Ba2Au3SnGe4 (P-4m2) by ML-r²SCAN => CIELAB lightness 77.7
Au4MgY5 (P4/mmm) by ML-r²SCAN => CIELAB lightness 73.4
C6Li2Zr3 (Pmma) by ML-r²SCAN => CIELAB lightness 67.6
AgGdPdRh (F-43m) by ML-r²SCAN => CIELAB lightness 76.8
Ge8MgSn14 (P3) by ML-r²SCAN => CIELAB lightness 78.5
Ge4MoTi (P6222) by ML-r²SCAN => CIELAB lightness 79.4
FeV2Y (F-43m) by ML-r²SCAN => CIELAB lightness 78.3
Tl3InSn7Ge7Rh35 (P42/mnm) by ML-r²SCAN => CIELAB lightness 81.6
Y2InSi3N6 (C2/m) by ML-r²SCAN => CIELAB lightness 49.4
Mg5Pd2Rh (Pbam) by ML-r²SCAN => CIELAB lightness 82.4
Au12Pd3Pt (P4/mmm) by ML-r²SCAN => CIELAB lightness 80.0
Sr2CaAl (I422) by ML-r²SCAN => CIELAB lightness 81.1